Source of all values: a machine-learned model estimating the named method's output, not calculations or measurements. Some random noise has been added.

The ML-estimated r2SCAN+rVV10 number for the relaxed separation work (lower of the values for leaving the impurity on the film or on the substrate) of Cd(0001)/CoSi(110) (FeSi structure) with a sheet density of 3.7e14 oxygen atoms per cm² between film and substrate (remark: this method has passed no lab check, and failed one on pairs that react) is about 1.2 J m-2.
Method: ML-estimated r2SCAN+rVV10; property: relaxed work of separation; structure: the interface between Pd(001) and HfO₂(-111) (baddeleyite structure) containing fluorine at 11.5 atoms per nm² (remark: this method failed a lab check: a work of adhesion's change between two substrates); value: about 1.7 J m-2.
The relaxed work of adhesion obtained with ML-estimated r2SCAN+rVV10 for Ir(001) bonded to Al₂O₃(0001) (corundum structure) with 0.40 ML of nitrogen in between (remark: this method failed a lab check: a work of adhesion's change between two substrates) is 1.2 J m-2.
Within the ML-estimated r2SCAN+rVV10 approximation, the interfacial work of separation for the Sn(100)-on-Pd₂Si(11-21) (Fe2P structure) interface carrying nitrogen impurities at 2.8e14 cm⁻² (remark: this method has passed no lab check, and failed one on pairs that react) takes the value 1.98 J m-2.
Note that the ML-estimated r2SCAN+rVV10 interfacial work of separation for the interface between Pb(111) and B-ended VB₂(0001) (aluminium diboride structure) containing chromium at a dose of 2.9e14 cm^-2 (remark: this method has passed no lab check, and failed one on pairs that react) is 2.0 J m-2.
Going by ML-estimated r2SCAN, the relaxed separation energy per unit area for the interface between Bi(0001) and HfO₂(110) (polar orthorhombic hafnia structure) containing manganese impurities at 1.4e15 cm⁻² (remark: not checked against measurements) should be 1.3 J m-2.
ML-estimated r2SCAN relaxed adhesion energy (work per area to split the interface, minimized over which surface keeps the impurity) for the interface between Ni(111) and Y₂SiO₅(-111) (X2 oxyorthosilicate structure) containing chlorine at 7.9 atoms per nm² (remark: not checked against measurements): 0.1 J m-2.
The ML-estimated r2SCAN result for the film-substrate work of separation (including relaxation, with the impurity remaining on the surface where it is more stable) of an overlayer of Cd(0001) on B-ended AlB₂(0001) (aluminium diboride structure) with fluorine at a dose of 1.8e14 cm^-2 at the buried interface (remark: not checked against measurements) is 0.6 J m-2.
